Machine-learning estimates, not calculations

compound & functional & remark & result \\
\hline
I4/mcm Zr2Si(101) with a Fm-3m La(100) overlayer & ML-predicted r2SCAN+rVV10 & - & separation work 2.4 J/m² \\
P63/mmc Li3P(10-10) on Fm-3m SrCl2(111) & ML-predicted r2SCAN+rVV10 & - & separation work 0.3 J/m² \\
I4/mmm NbGa3(101) with a P63/mmc Ru(10-11) overlayer & ML-predicted r2SCAN+rVV10 & - & separation work 4.5 J/m² \\
P-3m1 SiTe2(0001) on R-3m GeSb2Te4(0001) & ML-predicted r2SCAN+rVV10 & this method failed a lab check: work of separation & separation work 0.3 J/m² \\
Pm-3m FeNi3(111) on P63/mmc BN(0001) & ML-predicted r2SCAN+rVV10 & this method failed a lab check: work of separation & separation work 1.1 J/m² \\
Pnma LaGaO3(100) with a Pm-3m HfRu(110) overlayer & ML-predicted r2SCAN+rVV10 & this method failed a lab check: work of separation & separation work 2.8 J/m² \\
Fm-3m PbTe(100) with a P42/mnm SnO2(100) overlayer & ML-predicted r2SCAN+rVV10 & - & separation work 0.4 J/m² \\
Ibam SiSe2(010) with an Im-3m V(110) overlayer & ML-predicted r2SCAN+rVV10 & this method failed a lab check: work of separation & separation work 2.6 J/m² \\
P63/mmc Cr2AlC(0001) with a Fd-3m Bi2Ru2O7(111) overlayer & ML-predicted r2SCAN+rVV10 & - & separation work 3.8 J/m² \\
I-42m Zr3GeO8(001) with a Fm-3m YN(100) overlayer & ML-predicted r2SCAN+rVV10 & - & separation work 1.6 J/m² \\
Nb(110) in contact with NbN(110) (rock salt type) & ML-predicted r2SCAN+rVV10 & this method has passed no lab check, and failed one on pairs that react & ideal work of separation (W_sep) 4.1 J/m² \\
Pm-3m TlBr(100) with an I4/mmm TaNi2(001) overlayer & ML-predicted r2SCAN+rVV10 & this method failed a lab check: work of separation & separation work 0.8 J/m² \\
Pmn21 WTe2(001) with a P42/mnm IrO2(100) overlayer & ML-predicted r2SCAN+rVV10 & - & separation work 0.5 J/m² \\
Pnma CaTiO3(010) with a P-4m2 Ga2AsP(100) [zincblende (110)] overlayer & ML-predicted r2SCAN+rVV10 & - & separation work 0.6 J/m² \\
P63/mmc AuSn(0001) with a P63/mmc Ti2AlN(0001) overlayer & ML-predicted r2SCAN+rVV10 & - & separation work 3.7 J/m² \\
P41212 Ti5Si4(001) on I4/mmm Ba2HfS4(001) & ML-predicted r2SCAN+rVV10 & this method failed a lab check: work of separation & separation work 1.6 J/m² \\
I4/mcm Zr2Ni(211) with an I4/m Nb5Te4(110) overlayer & ML-predicted r2SCAN+rVV10 & - & separation work 2 J/m² \\
I41/amd YSi2(101) with a P4/nmm ZrSiS(001) overlayer & ML-predicted r2SCAN+rVV10 & - & separation work 1 J/m² \\
Pna21 MgSiN2(010) on Fm-3m Rb2O(111) & ML-predicted r2SCAN+rVV10 & - & separation work 0.5 J/m² \\
Pnma BeAl2O4(101) with a C2/c BiO2(100) overlayer & ML-predicted r2SCAN+rVV10 & - & separation work 1.1 J/m² \\
Fm-3m Rb2PbCl6(111) with a R-3m RbHoSe2(0001) overlayer & ML-predicted r2SCAN+rVV10 & - & separation work 0.5 J/m² \\
Fddd TiSi2(111) with a Fm-3m Ni(111) overlayer & ML-predicted r2SCAN+rVV10 & - & separation work 3.6 J/m² \\
R3m Sb2TeSe2(0001) with a Fm-3m La(111) overlayer & ML-predicted r2SCAN+rVV10 & this method failed a lab check: work of separation & separation work 1.9 J/m² \\
Ti(0001) on YAlO3(001) (orthorhombic perovskite structure) & ML-predicted r2SCAN+rVV10 & this method failed a lab check: a work of adhesion's change between two substrates & ideal work of separation (W_sep) 2.6 J/m² \\